To the reader: each result here is what a machine-learned model estimates the named functional would give, not a calculation or measurement. Some random noise has been added.

Checked the surrogate HSE06 defect-pair binding energy for one W atom in an interstitial position and one P atom in place of a host Zr atom on neighbouring sites in zircon, ZrSiO4 (remark: all defects neutral) and got 4.49 eV.
The surrogate HSE06 result for the binding energy (drop in energy from two distant neutral defects to one neutral pair) of one Pt atom adsorbed on the sheet in the first coordination shell of P at a site normally held by Se in monolayer MoSe2 is 2.3 eV.
For reference, the surrogate HSE06 neutral binding energy (referenced to the two isolated neutral defects, positive if pairing is favoured) for the first-neighbour pair formed by Ca at a site normally held by Al and the Sc interstitial in wurtzite AlN is about 5.3 eV.
At the surrogate HSE06 level, the binding energy (neutral pair relative to its separate neutral parts, positive if bound) for the 1NN complex of Fe at an interstitial site with the Ta interstitial in α-Al2O3 is -0.2 eV.
